ML estimates for real and hypothetical materials:

| crystal | symmetry | functional | remark | result |
|---|---|---|---|---|
| amorphous B53H38N9 at 2.025 g/cm³ | - | ML-r²SCAN | a learned potential made the glass | static relative permittivity εr 8 |
| NaAsS2 | Cc | ML-r²SCAN | - | electronic part of the relative permittivity at the r²SCAN level 5.3 |
| R-3m Bi(01-12) on P3221 SiO2(10-10) | - | ML-r²SCAN+rVV10 with HSE06 band edges | this method failed a lab check | n-type barrier height 3.7 eV |
| Cd0.1875Mg0.8125Te/Cd0.875Mg0.125Te on CdTe(001) | - | ML-HSE06+SOC | this method failed a lab check | hole barrier from Cd0.1875Mg0.8125Te into Cd0.875Mg0.125Te -0.4 eV |